# ML estimates (not calculations)

compound	symmetry	method	elastic constant (C66) [GPa]
Hf2ON2	Imm2	ML-r²SCAN	113
Sr2YCu5S6	C2/m	ML-r²SCAN	35
Li2 Rb3 Se4	No. 62	ML-r²SCAN	12
MgMnFe7Si2	Pmmm	ML-r²SCAN	93
As4 Ni3 Y2	No. 115	ML-r²SCAN	47
Cr2 Gd3 In3 O15 Y2	No. 65	ML-r2SCAN+U	74
LaAgZn	C2/m	ML-r²SCAN	16
Ba6Pm6Co25S36	P1	ML-r²SCAN	34
Ag5 F8 Y1	No. 12	ML-r²SCAN	7
Al4 As3 La2 Sn1	No. 71	ML-r²SCAN	34
CaH30C25N4O9	P-1	ML-r2SCAN+rVV10	9
Ca2Mg4GaAl3	P-4m2	ML-r²SCAN	28